# Values estimated by a neural network for real and hypothetical materials

ML-r2SCAN run on HoTa4Co4AsPd3 [P2_1/m] finished: bulk modulus = 178 GPa